{"formula": "Rb3Bi5Cu2S10", "sg": "Pnnm, No. 58", "xc": "ML-r2SCAN shifted to the HSE06 gap+SOC", "long-wavelength birefringence": 0.258}
{"formula": "CsPrTe4", "sg": "P4/nbm, No. 125", "case": "(101) surface, from the bulk band edges", "xc": "ML-HSE06", "remark": "4f levels left out", "CBM depth below vacuum [eV]": 3.31}
{"formula": "Y3Zn7NiAg4Pt", "sg": "P63mc", "xc": "ML-r2SCAN", "mean imaginary part of the interband dielectric function from 800 to 2500 nm": 49.8}
{"formula": "Nb3V3As2S6", "sg": "P3, No. 143", "xc": "ML-r2SCAN", "universal anisotropy index (5G_V/GR + KV/KR − 6)": 0.77}